Properties predicted by machine learning for materials that may not exist (not first-principles results):

Within ML-DFT (r2SCAN), NaLiSi4O9 in Pca21 is found to have an electron effective mass of 0.5 m₀. AsCa2MgZn in Cmc2_1, no. 36 was studied in ML-r²SCAN+rVV10, where its ΔHf equals -0.7 eV/atom.